Estimates, from a fitted model

Columns: ML-estimated H_V [GPa]; ML-estimated Debye temperature [K]
BiSmCuS3: 1.99 226
Nd0.08Bi2.84Pb0.02Te1.01Se1.73S0.32: 0.94 155
Sc2Ir2Pd4Fe (Fm-3m): 3.99 299
CrCl: 1.56 234
N13Si4: 11.4 666
OEuSe: 3.99 255
Ag6As: 1.70 193
AgTe4Pd: 1.72 181
Hf2AlN: 5.00 420
KNdS4: 2.22 270
ErCrGa4: 4.06 325
LaZnPt: 4.20 190
IrNi5: 1.75 401
Sb0.25Bi2.67Pb0.02Te1.01Se1.73S0.32: 0.92 156
Hf0.06Ti0.94: 2.33 367
NdMnAgS3: 1.96 251
FeIr0.7Rh0.3: 3.38 332
SnGe2TeSe6: 1.51 183
Co3Se2: 3.27 309
Ti0.9Ni0.1C: 31.6 912
Os1.94Cr0.06FeGa: 8.2 330
Ti0.59Nb0.41C: 31.8 837
Zn3Co2Ge: 5.7 378
Hf1.26Zr3.78Si2.68In0.28: 10.9 383